ML estimates for known or invented materials:

glassy Co78B17Sc5
functional: ML-r2SCAN meta-GGA
remark: a learned potential made the glass
formation energy: 0.0 eV/atom

Se69Te24Si7 glass
functional: ML-r²SCAN+rVV10
remark: a learned potential made the glass
formation energy: 0.0 eV/atom

GeO2-SnO2-Ga2O3 glass (molar ratio 71.6:23.2:5.3)
functional: ML-r²SCAN+rVV10
remark: a learned potential made the glass
formation energy: -1.7 eV/atom

amorphous Ta53Al15W13Zr19
functional: ML-r2SCAN meta-GGA
remark: a learned potential made the glass
formation energy: 0.1 eV/atom

Ta2O5-TeO2 glass (molar ratio 52.7:47.3)
functional: ML-r²SCAN+rVV10
remark: a learned potential made the glass
formation energy: -2.5 eV/atom

B2O3-SiO2-GeO2 glass (molar ratio 29.9:49.4:20.8)
functional: ML-r²SCAN+rVV10
remark: a learned potential made the glass
formation energy: -2.6 eV/atom

Se62Te33As5 glass
functional: ML-r²SCAN+rVV10
remark: a learned potential made the glass
formation energy: 0.1 eV/atom

amorphous Si86Al14 oxynitride with 10% N
functional: ML-r²SCAN+rVV10
remark: a learned potential made the glass
formation energy: -2.7 eV/atom

SnO2-Ga2O3-GeO2 glass (molar ratio 83:6.4:10.6)
functional: ML-r²SCAN+rVV10
remark: a learned potential made the glass
formation energy: -1.7 eV/atom

S69Te24In7 glass
functional: ML-r²SCAN+rVV10
remark: a learned potential made the glass
formation energy: 0.0 eV/atom

In2O3-GeO2-WO3 glass (molar ratio 42.9:50:7.1)
functional: ML-r²SCAN+rVV10
remark: a learned potential made the glass
formation energy: -1.8 eV/atom

As47Bi45Sb8 glass
functional: ML-r²SCAN+rVV10
remark: a learned potential made the glass
formation energy: 0.0 eV/atom